At the ML-DFT (r2SCAN) level, Cu2Tl intermetallic (No. 189) shows a resistivity times mean free path along best axis of 11.0 ×10⁻¹⁶ Ω m².
According to ML-DFT (r2SCAN), PdSiS (No. 29) has a widest phonon gap of 34 cm-1.